Estimates from a network trained on simulations

Calculations on Ti_Al in Al5As3S3 (#25) with ML-r²SCAN with HSE06 band edges (remark: further charges may be stable) yield an ε(+/0) − E_v of 0.9 eV.
With ML-r²SCAN+rVV10, we obtain for Nb2CS2/single-layer MoSe2 an unrelaxed separation energy per unit area of 0.4 J/m².
Calculations on Sr6RuSn(BO3)6 (#148) with ML-HSE06, on the structure from r²SCANh yield a high-frequency dielectric constant (HSE06) of 3.2.
Calculations on Sc2Cd3InSn2Sb (#2) with ML-r²SCAN+rVV10 (remark: without LO-TO splitting) yield a highest-frequency Γ mode without LO–TO splitting of 207 cm^-1.
With ML-r²SCAN+U, we obtain for Ba2Ni(SeH)6 (P21/c) a bulk modulus K of 22 GPa.
Calculations on MgAu2O4 (C2/c) with ML-DFT (r2SCAN) yield an average linear thermal expansivity at T = 300 K of 11 ppm/°C.
Calculations on CuMg(TeO4)2 (#14) with ML-r²SCAN and HSE06 yield an ε(0) of 10.
With ML-r²SCAN+U and HSE06, we obtain for magnesium gallate (#14) an ε(0) of 9.
Calculations on La2O3-Sc2O3 glass (26 mol% Sc2O3, balance La2O3) with ML-DFT (r2SCAN) (remark: a learned potential made the glass) yield a low-frequency dielectric constant of 25.
Calculations on Sn(100)/rutile-type GeO2(100) with ML-r²SCAN+rVV10 with HSE06 band edges yield an electron barrier height of -0.3 eV.
With ML-r²SCAN+rVV10, we obtain for a (310)-oriented Na5VWS8 surface (#5) a surface energy γ of 0.3 J/m².
Calculations on P-3m1 Tm2O2S(0001) on P-3m1 BaMg2P2(10-11) with ML-r²SCAN+rVV10 with HSE06 band edges (remark: 4f levels left out) yield a barrier height for holes going from Tm2O2S to BaMg2P2 of -1.7 eV.